Neural-network predictions for materials that may not exist (not calculations)

We ran ML-r²SCAN on a (0001)-oriented surface of rhombohedral CuHf4Ge4Se12 (R3m) and found that its H adsorption energy (r2SCAN) is 0.23 eV.

We ran an ML model of the study of adsorption in HSE06+D4 (starting from r2SCAN's structures) on a (011)-oriented surface of orthorhombic ScPtP (Pnma) and found that its H* adsorption energy ΔE_ads (hybrid DFT, HSE06+D4) is -0.57 eV.

When a (001)-oriented surface of monoclinic SrGa2O4 (P2_1) is calculated with ML-RPBE, the *COOH adsorption energy ΔE from RPBE is -0.14 eV.

When a (0001)-oriented surface of hexagonal Ti4N3S (P6_3/mmc) is calculated with ML-RPBE, the adsorption energy of atomic nitrogen at the GGA-RPBE level is -0.99 eV.

When the (107) surface of MnRh6Zn (P4/mmm) is calculated with ML-r²SCAN, the DFT-r2SCAN CO adsorption energy is -2.28 eV.

We ran ML-RPBE on a (21-31)-oriented surface of hexagonal Ge2TeSe (P-62m) and found that its *NH2 adsorption energy ΔE from RPBE is 0.54 eV.

When the (100) surface of NbVSe5 (Pnma) is calculated with an ML model of the study of adsorption in HSE06 (starting from r2SCAN's structures), the adsorption energy E_ads of OH calculated with the HSE06 hybrid functional is 1.14 eV.

When a (001)-oriented surface of monoclinic Zn2In2Te5 (C2) is calculated with an ML model of the study of adsorption in HSE06+D4 (starting from r2SCAN+rVV10's structures), the O* adsorption energy ΔE_ads (hybrid DFT, HSE06+D4) is 1.91 eV.

We ran ML-r²SCAN on the (102) surface of LaAgIn5 (P4/mmm) and found that its H adsorption energy (r2SCAN) is 0.06 eV.

We ran ML-RPBE on a (114)-oriented surface of tetragonal AlPd12Bi3 (P4/mmm) and found that its adsorption energy of atomic hydrogen at the GGA-RPBE level is -0.45 eV.

We ran ML-r²SCAN on a (110)-oriented surface of tetragonal Pd15AlSn4 (P4/mmm) and found that its Cl adsorption energy (r2SCAN) is -1.49 eV.

When a (10-2)-oriented surface of triclinic Sn11O18 (P1) is calculated with ML-r²SCAN, the DFT-r2SCAN CO adsorption energy is -0.57 eV.

We ran ML-RPBE on the (001) surface of BaRhAuInSn (P4/nmm) and found that its *CO adsorption energy ΔE from RPBE is -0.85 eV.

When a (110)-oriented surface of tetragonal Zn3Ge4 (I4/mmm) is calculated with ML-BEEF-vdW, on RPBE's structures, the adsorption energy ΔE_N calculated with the BEEF-vdW functional is 0.64 eV.

We ran an ML model of the study of adsorption in HSE06 (starting from r2SCAN's structures) on a (0001)-oriented surface of hexagonal Mo2Ga2C (P6_3/mmc) and found that its carbon adsorption energy calculated with the HSE06 hybrid functional is 2.44 eV.

We ran an ML model of the study of adsorption in HSE06+D4 (starting from r2SCAN's structures) on a (100)-oriented surface of cubic FeSi4Ir4Pd3 (F-43m) and found that its adsorption energy E_ads of CO calculated using HSE06 with the D4 dispersion correction is -1.94 eV.

We ran ML-RPBE on a (111)-oriented surface of tetragonal CrFe3Ir12 (P4/mmm) and found that its adsorption energy of atomic nitrogen at the GGA-RPBE level is -0.57 eV.

We ran ML-BEEF-vdW, on RPBE's structures on a (001)-oriented surface of orthorhombic Sc3MnC4 (Immm) and found that its adsorption energy ΔE_N calculated with the BEEF-vdW functional is -1.11 eV.

When a (001)-oriented surface of orthorhombic Am4O3Br4 (Pmm2) is calculated with an ML model of the study of adsorption in HSE06 (starting from r2SCAN's structures), the adsorption energy E_ads of CO calculated with the HSE06 hybrid functional is -0.19 eV.

When a (11-22)-oriented surface of hexagonal Zr5AlSn3 (P6_3/mcm) is calculated with ML-r²SCAN, the H adsorption energy (r2SCAN) is -1.24 eV.

When a (0001)-oriented surface of trigonal Y15TaTi3Al2N5 (P3m1) is calculated with ML-r²SCAN, the H adsorption energy (r2SCAN) is -1.29 eV.

When the (10-12) surface of AuGe3Sn4 (P-3m1) is calculated with an ML model of the study of adsorption in HSE06+D4 (starting from r2SCAN's structures), the F* adsorption energy ΔE_ads (hybrid DFT, HSE06+D4) is -0.85 eV.

When a (010)-oriented surface of monoclinic Sr6Au3N (P2_1/c) is calculated with an ML model of the study of adsorption in HSE06+D4 (starting from r2SCAN's structures), the adsorption energy E_ads of SH calculated using HSE06 with the D4 dispersion correction is -2.37 eV.

When a (0001)-oriented surface of rhombohedral Cu3Al13O26H10 (R-3m) is calculated with ML-r²SCAN, the S adsorption energy (r2SCAN) is 0.10 eV.

We ran an ML model of the study of adsorption in HSE06+D4 (starting from r2SCAN's structures) on a (100)-oriented surface of monoclinic CsGdBeF6 (P2_1/m) and found that its adsorption energy E_ads of CO calculated using HSE06 with the D4 dispersion correction is -0.21 eV.

We ran an ML model of the study of adsorption in HSE06+D4 (starting from r2SCAN's structures) on a (310)-oriented surface of monoclinic Ca2Al2SiO7 (Cc) and found that its H* adsorption energy ΔE_ads (hybrid DFT, HSE06+D4) is 0.31 eV.

We ran ML-RPBE on a (10-12)-oriented surface of hexagonal BaIr5 (P6/mmm) and found that its adsorption energy of atomic hydrogen at the GGA-RPBE level is -0.63 eV.

When the (0001) surface of Au (P63/mmc) is calculated with ML-RPBE, the adsorption energy of atomic carbon at the GGA-RPBE level is 4.45 eV.

We ran an ML model of the study of adsorption in HSE06+D4 (starting from r2SCAN's structures) on the (110) surface of HfMg4 (Im-3m) and found that its H* adsorption energy ΔE_ads (hybrid DFT, HSE06+D4) is -0.80 eV.

We ran ML-RPBE on a (110)-oriented surface of cubic RhCuZn2 (Fm-3m) and found that its adsorption energy of atomic oxygen at the GGA-RPBE level is 0.73 eV.

We ran an ML model of the study of adsorption in HSE06+D4 (starting from r2SCAN's structures) on a (110)-oriented surface of monoclinic C3H10CdNO7P (Cc) and found that its adsorption energy E_ads of OH calculated using HSE06 with the D4 dispersion correction is 1.63 eV.

We ran an ML model of the study of adsorption in HSE06 (starting from r2SCAN's structures) on a (101)-oriented surface of orthorhombic Ga2LaRa2 (Immm) and found that its oxygen adsorption energy calculated with the HSE06 hybrid functional is -2.41 eV.